Machine-learning estimates, not calculations

- Pm-3m FeNi3(111) on Fmmm Rb2P3(111): estimated r2SCAN+rVV10 (remark: this method failed a lab check: work of separation) work of separation 1.4 J/m²